At the ML-r²SCAN+rVV10 level, C<sub>6</sub>H<sub>7</sub>CdBr<sub>2</sub>NO [P-1] shows an elastic constant (C33) of 26 GPa.

At the ML-r²SCAN level, Sc<sub>2</sub>Ti<sub>2</sub>Si<sub>7</sub>Rh<sub>4</sub> [Pm] shows an interband ε2 (1.5 eV) of 24.5.

According to ML-r²SCAN, In<sub>2</sub>Ga<sub>4</sub>AgCa [R-3m] has a reflectance (633 nm) of 74.5 %.

According to ML-r²SCAN+rVV10, SnZnBaAs [I4/mmm] has an interband ε2 (2 eV) of 8.2.